Estimates for ideal, clean interfaces

We ran surrogate r2SCAN+rVV10 on P6_3/mmc Mo2GaC(0001) grown on F-43m CdTe(111)A (remark: this method failed a lab check: work of separation) and found that its work of separation is 2.23 J/m^2.
When Fm-3m Au(100) grown on Pm-3m LaSn3(100) is calculated with surrogate r2SCAN+rVV10, the work of separation is 2.29 J/m^2.
We ran surrogate r2SCAN+rVV10 on P-3m1 CaMg2Bi2(0001) grown on F-43m CuI(111)A and found that its work of separation is 0.5 J/m^2.
We ran surrogate r2SCAN+rVV10 on Pnma CaTiO3(001) grown on F-43m GaSb(110) and found that its work of separation is 0.39 J/m^2.